Machine-learning estimates, not calculations

Crystal & Symmetry & System & Theory & Remark & Result \\
\hline
monoclinic HfO2 & - & nearest-neighbour configuration of one Li atom in an interstitial position and F at an interstitial site & ML-estimated HSE06 & shallow levels aren't counted & +1/0 thermodynamic level below the CBM 4.65 eV \\
zinc-blende GaP & F-43m & Re on Ga's site next to Se on P's site & ML-estimated HSE06 & shallow levels aren't counted & +1/0 level relative to the VBM 1.41 eV \\
C & Fd-3m & Se_int in charge state +2, diamond-cubic & estimated r2SCAN & - & long-range migration barrier 5.34 eV \\
BN & F-43m & beryllium atom occupying a boron site next to sodium replacing a boron atom & ML-predicted HSE06 & shallow levels aren't counted & transition level for 0/-1 relative to the VBM 0.99 eV \\